| crystal | theory | remark | result |
|---|---|---|---|
| β-In₀.₂₅Ga₁.₇₅O₃/β-AlIn₀.₅Ga₀.₅O₃ interface grown on β-Al₁.₅Ga₀.₅O₃(001) | an ML model of a dielectric-dependent hybrid + SOC | this method failed a lab check | conduction band discontinuity ΔE_c (positive if higher in β-AlIn₀.₅Ga₀.₅O₃) 0.25 eV |
| YScO3/PbTiO3 on YScO3(001) | an ML model of a dielectric-dependent hybrid + SOC | this method failed a lab check | conduction band discontinuity ΔE_c (positive if higher in PbTiO₃) -3.18 eV |
| β-Al0.75In0.5Ga0.75O3/β-Ga2O3 on β-Al1.5In0.5O3(−201) | an ML model of a dielectric-dependent hybrid + SOC | this method failed a lab check | conduction band discontinuity ΔE_c (positive if higher in β-Ga₂O₃) -0.24 eV |
| β-Y₂O₃/β-Al₀.₇₅Ga₁.₂₅O₃ interface grown on β-AlIn₀.₂₅Ga₀.₇₅O₃(−201) | an ML model of a dielectric-dependent hybrid + SOC | this method failed a lab check | conduction band discontinuity ΔE_c (positive if higher in β-Al₀.₇₅Ga₁.₂₅O₃) -1.13 eV |
| La₀.₅Y₀.₅InO₃/BaSnO₃ interface grown on SrSnSe₃(001) | an ML model of a dielectric-dependent hybrid + SOC | this method failed a lab check | conduction band discontinuity ΔE_c (positive if higher in BaSnO₃) -1.99 eV |
| β-Al1.25In0.25Ga0.5O3/β-Al0.75Ga1.25O3 on β-Ga2O3(001) | an ML model of a dielectric-dependent hybrid + SOC | this method failed a lab check | conduction band discontinuity ΔE_c (positive if higher in β-Al₀.₇₅Ga₁.₂₅O₃) -0.03 eV |
| β-Al₀.₂₅In₀.₂₅Ga₁.₅O₃/β-AlGaO₃ interface grown on β-Al₀.₂₅Ga₁.₇₅O₃(010) | an ML model of a dielectric-dependent hybrid + SOC | this method failed a lab check | conduction band discontinuity ΔE_c (positive if higher in β-AlGaO₃) 1.13 eV |
| NaTa0.25Nb0.75O3/SrTiO3 on NaTaO3(001) | an ML model of a dielectric-dependent hybrid + SOC | this method failed a lab check | conduction band discontinuity ΔE_c (positive if higher in SrTiO₃) 0.27 eV |
| Sr0.5Ca0.5SnO3/BiInO3 on SrTiO3(001) | an ML model of a dielectric-dependent hybrid + SOC | this method failed a lab check | conduction band discontinuity ΔE_c (positive if higher in BiInO₃) 0.29 eV |
| β-Al₁.₅In₀.₂₅Ga₀.₂₅O₃/β-AlIn₀.₂₅Ga₀.₇₅O₃ interface grown on β-Ga₂O₃(010) | an ML model of a dielectric-dependent hybrid + SOC | this method failed a lab check | conduction band discontinuity ΔE_c (positive if higher in β-AlIn₀.₂₅Ga₀.₇₅O₃) -0.35 eV |
| SrHf₀.₅Ti₀.₅O₃/KTaO₃ interface grown on LaScO₃(001) | an ML model of a dielectric-dependent hybrid + SOC | this method failed a lab check | conduction band discontinuity ΔE_c (positive if higher in KTaO₃) -0.86 eV |
| PbHfO₃/BaTiO₃ interface grown on KTa₀.₂₅Nb₀.₇₅O₃(001) | an ML model of a dielectric-dependent hybrid + SOC | this method failed a lab check | conduction band discontinuity ΔE_c (positive if higher in BaTiO₃) -0.36 eV |
| Ba0.5Pb0.5ZrO3/SrZr0.75Ti0.25O3 on SrHf0.5Sn0.5O3(001) | an ML model of a dielectric-dependent hybrid + SOC | this method failed a lab check | conduction band discontinuity ΔE_c (positive if higher in SrZr₀.₇₅Ti₀.₂₅O₃) -0.30 eV |
| KSbO₃/PbHf₀.₂₅Ti₀.₇₅O₃ interface grown on BiScO₃(001) | an ML model of a dielectric-dependent hybrid + SOC | this method failed a lab check | conduction band discontinuity ΔE_c (positive if higher in PbHf₀.₂₅Ti₀.₇₅O₃) 2.34 eV |
| β-AlGaO₃/β-Ga₂O₃ interface grown on β-Al₀.₅Ga₁.₅O₃(010) | an ML model of a dielectric-dependent hybrid + SOC | this method failed a lab check | conduction band discontinuity ΔE_c (positive if higher in β-Ga₂O₃) -1.12 eV |
| La0.5Bi0.5Ga0.5Sc0.5O3/PbHfO3 on BaSnO3(001) | an ML model of a dielectric-dependent hybrid + SOC | this method failed a lab check | conduction band discontinuity ΔE_c (positive if higher in PbHfO₃) -0.21 eV |
| Ca0.5Pb0.5SnO3/KTa0.5Nb0.5O3 on K0.5Ag0.5TaO3(001) | an ML model of a dielectric-dependent hybrid + SOC | this method failed a lab check | conduction band discontinuity ΔE_c (positive if higher in KTa₀.₅Nb₀.₅O₃) -0.87 eV |
| PbHfO3/BaSnO3 on KTaO3(001) | an ML model of a dielectric-dependent hybrid + SOC | this method failed a lab check | conduction band discontinuity ΔE_c (positive if higher in BaSnO₃) -0.74 eV |
| LaInO₃/SrTiO₃ interface grown on PbHfO₃(001) | an ML model of a dielectric-dependent hybrid + SOC | this method failed a lab check | conduction band discontinuity ΔE_c (positive if higher in SrTiO₃) -1.37 eV |
| β-Al₁.₂₅In₀.₂₅Ga₀.₅O₃/β-Al₀.₂₅Ga₁.₇₅O₃ interface grown on β-Al₁.₂₅Ga₀.₇₅O₃(001) | an ML model of a dielectric-dependent hybrid + SOC | this method failed a lab check | conduction band discontinuity ΔE_c (positive if higher in β-Al₀.₂₅Ga₁.₇₅O₃) -0.43 eV |
| Sr₀.₅Ca₀.₅Zr₀.₇₅Sn₀.₂₅O₃/KNbO₃ interface grown on SrHfO₃(001) | an ML model of a dielectric-dependent hybrid + SOC | this method failed a lab check | conduction band discontinuity ΔE_c (positive if higher in KNbO₃) -2.80 eV |
| La0.5Bi0.5InO3/YGa0.25Lu0.75O3 on YInO3(001) | an ML model of a dielectric-dependent hybrid + SOC | this method failed a lab check | conduction band discontinuity ΔE_c (positive if higher in YGa₀.₂₅Lu₀.₇₅O₃) 1.58 eV |
| BaZr₀.₂₅Ti₀.₇₅O₃/YSc₀.₅Lu₀.₅O₃ interface grown on KTaO₃(001) | an ML model of a dielectric-dependent hybrid + SOC | this method failed a lab check | conduction band discontinuity ΔE_c (positive if higher in YSc₀.₅Lu₀.₅O₃) 3.52 eV |
| β-Al₀.₇₅In₀.₂₅GaO₃/β-Al₁.₅In₀.₂₅Ga₀.₂₅O₃ interface grown on β-Ga₂O₃(001) | an ML model of a dielectric-dependent hybrid + SOC | this method failed a lab check | conduction band discontinuity ΔE_c (positive if higher in β-Al₁.₅In₀.₂₅Ga₀.₂₅O₃) 0.43 eV |